Estimates for ideal, clean interfaces

With estimated r2SCAN+rVV10, we obtain for Bi3Se4(0001) [R-3m] deposited on MoN(11-20) [P63mc] a work of separation of 2.03 J/m². With estimated r2SCAN+rVV10, we obtain for F-43m ZnTe(110) on Pnma LaYO3(100) a work of separation of 1.16 J/m². With estimated r2SCAN+rVV10, we obtain for MnPt(101) [P4/mmm] deposited on Na4OI2(001) [I4/mmm] (remark: this method failed a lab check: work of separation) a work of separation of 0.5 J/m². Calculations on Sn(110) [I41/amd] deposited on VFeSb(100) [F-43m] with estimated r2SCAN+rVV10 (remark: this method failed a lab check: work of separation) yield a work of separation of 2.23 J/m². With estimated r2SCAN+rVV10, we obtain for Na(100) [Im-3m] deposited on ScAuSn(100) [F-43m] (remark: this method failed a lab check: work of separation) a work of separation of 1.19 J/m². Calculations on Nb5Se4(100) [I4/m] deposited on PbSe(110) [Fm-3m] with estimated r2SCAN+rVV10 (remark: this method failed a lab check: work of separation) yield a work of separation of 0.36 J/m². With estimated r2SCAN+rVV10, we obtain for Fm-3m NaI(100) on P63/mmc LiO(0001) a work of separation of 0.51 J/m². With estimated r2SCAN+rVV10, we obtain for ErMg(100) [Pm-3m] deposited on PdCoO2(01-12) [R-3m] a work of separation of 4.04 J/m².